Machine-learning estimates, not calculations

estimated HSE06 gives one F atom in place of a host O atom adjacent to one Cr atom in an interstitial position in β-Ga2O3 (remark: shallow levels aren't counted) a E(+2/+1) − E_VBM of 3.27 eV.